According to ML-r2SCAN+rVV10 with HSE06 band edges, hexagonal Ru7B3(0001)/cubic Si(111) (remark: this method failed a lab check) has an electron barrier of 0.50 eV.
At the ML-r2SCAN+rVV10 with HSE06 band edges level, hexagonal Mg(0001)/cubic BP(100) (remark: this method failed a lab check) shows an electron barrier of 1.05 eV.
According to ML-r2SCAN+rVV10 with HSE06 band edges, P-3m1 HfTe2(0001) on P63/mmc K3P(10-11), fit 3 (remark: this method failed a lab check) has an electron barrier of 0.55 eV.
At the ML-r2SCAN+rVV10 with HSE06 band edges level, CuAu-type NbIr(100)/cubic GeTe(100) (remark: this method failed a lab check) shows an electron barrier of 0.40 eV.
At the ML-r2SCAN+rVV10 with HSE06 band edges level, face-centered cubic Pt(111)/cubic CdTe(110) (remark: this method failed a lab check) shows an electron barrier of 0.14 eV.
At the ML-r2SCAN+rVV10 with HSE06 band edges level, face-centered cubic Rh(100)/β-ThCl4(101) (remark: this method failed a lab check) shows an electron barrier of 1.63 eV.
At the ML-r2SCAN+rVV10 with HSE06 band edges level, CsCl-type TiTc(100)/trigonal Te(10-10) (remark: this method failed a lab check) shows an electron barrier of 0.32 eV.
At the ML-r2SCAN+rVV10 with HSE06 band edges level, hexagonal Mg(0001)/rhombohedral NaHoS2(10-14) (remark: this method failed a lab check; 4f levels left out) shows an electron barrier of 0.54 eV.
At the ML-r2SCAN+rVV10 with HSE06 band edges level, face-centered cubic Pt(100)/anti-K2NiF4-type Ca4Bi2O(001) (remark: this method failed a lab check) shows an electron barrier of 0.57 eV.
At the ML-r2SCAN+rVV10 with HSE06 band edges level, body-centered cubic Li(110)/rhombohedral CuGaO2(01-12) (remark: this method failed a lab check) shows an electron barrier of 0.44 eV.
According to ML-r2SCAN+rVV10 with HSE06 band edges, cubic Nb3Pt(100)/trigonal SrMg2As2(10-11), lattice match 3 (remark: this method failed a lab check) has an electron barrier of 0.53 eV.
At the ML-r2SCAN+rVV10 with HSE06 band edges level, orthorhombic Ru5Si3(010)/orthorhombic InS(100) (remark: this method failed a lab check) shows an electron barrier of 0.12 eV.
At the ML-r2SCAN+rVV10 with HSE06 band edges level, cubic Ir(100)/antifluorite Na2O(111) (remark: this method failed a lab check) shows an electron barrier of 2.71 eV.
According to ML-r2SCAN+rVV10 with HSE06 band edges, rutile-type IrO2(101)/tetragonal SnO2(110), lattice match 4 (remark: this method failed a lab check) has an electron barrier of 0.05 eV.
At the ML-r2SCAN+rVV10 with HSE06 band edges level, I41/amd MoB(001) on I4/mmm Cs2HgO2(001) (remark: this method failed a lab check) shows an electron barrier of 2.63 eV.
At the ML-r2SCAN+rVV10 with HSE06 band edges level, cubic TbHg(111)/anti-K2NiF4-type Ca4P2O(001), lattice match 2 (remark: this method failed a lab check; 4f levels left out) shows an electron barrier of 0.24 eV.
According to ML-r2SCAN+rVV10 with HSE06 band edges, Im-3m Na(110) on Pm-3m Sr3BiN(110), fit 2 (remark: this method failed a lab check) has an electron barrier of 0.30 eV.
According to ML-r2SCAN+rVV10 with HSE06 band edges, tetragonal Mo5Si3(101)/orthorhombic PbO(100) (remark: this method failed a lab check) has an electron barrier of 0.51 eV.
According to ML-r2SCAN+rVV10 with HSE06 band edges, pyrite CuS2(100)/monoclinic InGa3N4(010) [wurtzite (11-20)] (remark: this method failed a lab check) has an electron barrier of 0.87 eV.
According to ML-r2SCAN+rVV10 with HSE06 band edges, B1 ThSe(100)/SiO2(001) (P4_12_12) (remark: this method failed a lab check) has an electron barrier of 2.54 eV.
At the ML-r2SCAN+rVV10 with HSE06 band edges level, face-centered cubic Pd(110)/α-Ge3N4(10-10) (remark: this method failed a lab check) shows an electron barrier of 2.25 eV.
According to ML-r2SCAN+rVV10 with HSE06 band edges, tetragonal Pt2Si(100)/B1 MgO(100), lattice match 2 (remark: this method failed a lab check) has an electron barrier of 4.13 eV.
According to ML-r2SCAN+rVV10 with HSE06 band edges, orthorhombic PdGe(011)/tetragonal AgAlSe2(110) (remark: this method failed a lab check) has an electron barrier of 0.95 eV.
According to ML-r2SCAN+rVV10 with HSE06 band edges, tetragonal CuAu(110)/cubic CdTe(110) (remark: this method failed a lab check) has an electron barrier of 0.28 eV.